Machine-learning estimates, not calculations

Calculations on the Fd-3m SrPd<sub>2</sub>(111)/C2/c Nb<sub>2</sub>O<sub>5</sub>(100) interface with estimated r²SCAN+rVV10 (remark: this method failed a lab check: work of separation) yield an ideal work of separation of 1.52 J/m2.